# Output of a DFT surrogate for real and hypothetical materials (not simulated directly)

When the (101) surface plane of monoclinic Rb2Bi4O11 (C2/m) (from the bulk band edges) is calculated with ML-r²SCAN, the ionization energy is 6.51 eV.